ML-r2SCAN predicts that TbZnAl (space group I4mm) has a ħω_p of 4.25 eV.
ML-r2SCAN gives Er2HgN2 (space group P63/mmc) a ħω_p of 3.09 eV.
ML-r²SCAN+U predicts that Hf2Ce5O12 (space group C2/m) has a ħω_p of 0.28 eV.
ML-r²SCAN, from the Fermi surface gives PtZnS2 (space group P-3m1) a mean plasma frequency of 3.18 eV.
ML-r2SCAN predicts that Bi4Nb8Ta14K (space group P4/mmm) has a ħω_p of 3.32 eV.
ML-r2SCAN gives InCuPtZr (space group F-43m) a ħω_p of 3.36 eV.
ML-r2SCAN predicts that MgIn4Sn5 (space group P4/mmm) has a ħω_p of 8.63 eV.
ML-r2SCAN predicts that ScZr6Zn2 (space group C2/m) has a ħω_p of 2.70 eV.
ML-r2SCAN predicts that Pd5AgMn4Mg7La2 (space group P-62m) has a ħω_p of 3.01 eV.
ML-r2SCAN predicts that Co2Rh3Hf4 (space group C2/m) has a ħω_p of 2.83 eV.
ML-r2SCAN gives Pm3Si5 (space group Fdd2) a ħω_p of 2.48 eV.
ML-r2SCAN predicts that Sc2Mn2BiSb (space group I4mm) has a ħω_p of 1.73 eV.
ML-r2SCAN gives Au2Fe6Ga3Cr3La4 (space group Fm-3m) a ħω_p of 1.91 eV.
ML-r²SCAN+rVV10 predicts that Ra3Mg2Sb4 (space group C2/m) has a ħω_p of 0.71 eV.
ML-r2SCAN gives Au4Cu4Co2Ga2Sr15 (space group C2) a ħω_p of 1.49 eV.
ML-r2SCAN gives Al5GeP4 (space group I-4) a ħω_p of 2.67 eV.
ML-r2SCAN predicts that TiHfGe (space group I4/mmm) has a ħω_p of 3.27 eV.
ML-r2SCAN gives La10Al14Ga21Pt5 (space group Pnnm) a ħω_p of 2.26 eV.
ML-r2SCAN gives GaCr2LaP (space group F-43m) a ħω_p of 2.62 eV.
ML-r²SCAN+rVV10 predicts that Bi6InCa2Sr3 (space group Fmm2) has a ħω_p of 3.13 eV.
ML-r2SCAN gives NiIrCuSr (space group F-43m) a ħω_p of 3.45 eV.
ML-r2SCAN predicts that Pd6SrSiAs3 (space group P-31m) has a ħω_p of 3.56 eV.
ML-r2SCAN gives NbSi (space group Pcc2) a ħω_p of 3.90 eV.
ML-r2SCAN gives AlAg2Zn8 (space group C2/m) a ħω_p of 7.75 eV.